Machine-learning estimates, not calculations

ML-r2SCAN+rVV10 predicts that ThTe(110) [Pm-3m] deposited on YScO3(001) [Pnma] (remark: this method failed a lab check: work of separation) has an ideal work of separation (W_sep) of 1.88 J/m². ML-r2SCAN+rVV10 gives Fddd TiGe2(010) on F-43m BN(100) (remark: this method failed a lab check: work of separation) an ideal work of separation (W_sep) of 2.37 J/m². ML-r2SCAN+rVV10 predicts that P63/mmc NiSb(10-11) on Pnma Nb2C(100) has an ideal work of separation (W_sep) of 3.67 J/m². ML-r2SCAN+rVV10 predicts that ZnAs(001) [Pbca] deposited on GeTe(100) [Fm-3m] has an ideal work of separation (W_sep) of 0.63 J/m². ML-r2SCAN+rVV10 gives F-43m BN(110) on P21/c As2Se3(010) an ideal work of separation (W_sep) of 0.34 J/m². ML-r2SCAN+rVV10 predicts that Ccce AuSn4(001) on P63/mmc Ti(0001) has an ideal work of separation (W_sep) of 2.97 J/m². ML-r2SCAN+rVV10 predicts that ZrTe(10-10) [P-6m2] deposited on ZnGa2Se4(100) [I-4] (remark: this method failed a lab check: work of separation) has an ideal work of separation (W_sep) of 0.25 J/m². ML-r2SCAN+rVV10 predicts that ZrSe2(0001) [P-3m1] deposited on K3Sb(0001) [P6_3/mmc] has an ideal work of separation (W_sep) of 0.57 J/m². ML-r2SCAN+rVV10 predicts that Ru(0001) on SnO2(101) (rutile structure) (remark: this method failed a lab check: a work of adhesion's change between two substrates) has a separation work of 2.51 J/m². ML-r2SCAN+rVV10 gives Pd3Sn(100) [Pm-3m] deposited on Cr3C(011) [Pnma] an ideal work of separation (W_sep) of 4.2 J/m². ML-r2SCAN+rVV10 gives Ti6O(10-10) [P-31c] deposited on AlGaN2(110) [Pmc2_1] [wurtzite (10-10)] (remark: this method failed a lab check: work of separation) an ideal work of separation (W_sep) of 3.38 J/m². ML-r2SCAN+rVV10 gives AgSbF6(110) [Ia-3] deposited on SiO2(10-11) [P3_221] an ideal work of separation (W_sep) of 1.96 J/m². ML-r2SCAN+rVV10 predicts that WB2(0001) [P6_3/mmc] deposited on InGaSb2(100) [P-4m2] [zincblende (110)] (remark: this method failed a lab check: work of separation) has an ideal work of separation (W_sep) of 2.57 J/m². ML-r2SCAN+rVV10 gives RuSb2(110) [Pnnm] deposited on MgSb2O6(001) [P4_2/mnm] an ideal work of separation (W_sep) of 1.72 J/m². ML-r2SCAN+rVV10 predicts that Zr2Ni(110) [I4/mcm] deposited on NaI(100) [Fm-3m] (remark: this method failed a lab check: work of separation) has an ideal work of separation (W_sep) of 0.82 J/m². ML-r2SCAN+rVV10 gives Ag(111) [Fm-3m] deposited on NiTiO3(0001) [R-3] (remark: this method failed a lab check: work of separation) an ideal work of separation (W_sep) of 1.29 J/m².